According to an ML model of a dielectric-dependent hybrid + spin-orbit coupling, the β-Ga0.75Al1.25O3/β-Ga2O3 heterojunction, (010) orientation, at the in-plane lattice constant of β-Al0.75Ga1.25O3 (remark: this method failed a lab check) has a valence-band offset (β-Al1.25Ga0.75O3 minus β-Ga2O3) of -0.07 eV.